Surrogate-model predictions

{"formula": "tetragonal Cr5B3 (101) on top of tetragonal TiH2 (101)", "xc": "ML-estimated r²SCAN+rVV10", "work of separation (WoS) [J m-2]": 3.93}
{"formula": "R-3m CsICl2(01-12) on Cmc21 ZrGeTe4(010)", "xc": "ML-estimated r²SCAN+rVV10", "work of separation (WoS) [J m-2]": 0.19}
{"formula": "rhombohedral perovskite LaCuO3 (10-14) on top of hexagonal LiO (0001)", "xc": "ML-estimated r²SCAN+rVV10", "remark": "this method failed a lab check: work of separation", "work of separation (WoS) [J m-2]": 1.13}
{"formula": "rhombohedral BaSiF6 (11-20) on top of C54 RuAl2 (001)", "xc": "ML-estimated r²SCAN+rVV10", "work of separation (WoS) [J m-2]": 0.46}
{"formula": "orthorhombic GeSe (001) on top of tetragonal CaMoO4 (001)", "xc": "ML-estimated r²SCAN+rVV10", "work of separation (WoS) [J m-2]": 0.28}
{"formula": "orthorhombic Ti9Se2 (010) on top of hexagonal BN (0001)", "xc": "ML-estimated r²SCAN+rVV10", "remark": "this method failed a lab check: work of separation", "work of separation (WoS) [J m-2]": 0.3}
{"formula": "orthorhombic Ru2Si (010) on top of hexagonal Ti (10-11)", "xc": "ML-estimated r²SCAN+rVV10", "work of separation (WoS) [J m-2]": 5.33}
{"formula": "cubic InAs (100) on top of orthorhombic PtGeSe (100)", "xc": "ML-estimated r²SCAN+rVV10", "work of separation (WoS) [J m-2]": 1.29}
{"formula": "bcc Cs (100) on top of body-centered cubic Li (100)", "xc": "ML-estimated r²SCAN+rVV10", "work of separation (WoS) [J m-2]": 0.27}
{"formula": "hexagonal Co (0001) on top of L-Mg2NF (100)", "xc": "ML-estimated r²SCAN+rVV10", "remark": "this method failed a lab check: work of separation", "work of separation (WoS) [J m-2]": 1.55}
{"formula": "Cr (110) on NiSi (210)", "xc": "ML-estimated r²SCAN+rVV10", "remark": "this method has passed no lab check, and failed one on pairs that react", "interfacial cleavage energy [J m-2]": 3.67}
{"formula": "tetragonal CoPt (001) on top of tetragonal Y2BiO2 (101)", "xc": "ML-estimated r²SCAN+rVV10", "work of separation (WoS) [J m-2]": 2.07}